Properties predicted by machine learning for materials that may not exist.

[ML-r2SCAN] amorphous Si0.41Ta0.31La0.16Ti0.12O2.08 (remark: a learned potential made the glass): estimated band gap E_g including band-tail states = 3.50 eV
[ML-r2SCAN+D3] amorphous As23Ga7Ge11S59 (remark: a learned potential made the glass): estimated gap without tail states = 2.06 eV
[ML-HSE06] amorphous Si89Sc11 oxynitride with 12% N (remark: a learned potential made the glass): estimated band gap E_g including band-tail states = 4.86 eV
[ML-r2SCAN+D3] amorphous As0.37Ge0.35Ga0.14Se0.14 (remark: a learned potential made the glass): estimated gap without tail states = 1.39 eV
[ML-r2SCAN+D3] amorphous Se0.55As0.45 (remark: a learned potential made the glass): estimated gap without tail states = 1.67 eV
[ML-HSE06] amorphous Ge19Si15Te46Se20 (remark: a learned potential made the glass): estimated gap without tail states = 1.61 eV
[ML-HSE06] amorphous Sr66Mg34 oxynitride with 20% N (remark: a learned potential made the glass): estimated band gap E_g including band-tail states = 2.64 eV
[ML-HSE06] amorphous S0.88As0.12 (remark: a learned potential made the glass): estimated gap without tail states = 3.09 eV
[ML-HSE06] amorphous As24Ga18Si11Te38Se9 (remark: a learned potential made the glass): estimated gap without tail states = 1.70 eV
[ML-r2SCAN] amorphous zinc gallium strontium oxynitride (Zn0.54Ga0.39Sr0.07O1.091N0.07) (remark: a learned potential made the glass): estimated band gap E_g including band-tail states = 2.49 eV
[ML-r2SCAN] amorphous AlLaOx (Al:La = 73:27) (remark: a learned potential made the glass): estimated band gap E_g including band-tail states = 4.13 eV
[ML-HSE06] amorphous S0.51Ge0.26Sb0.23 (remark: a learned potential made the glass): estimated gap without tail states = 2.02 eV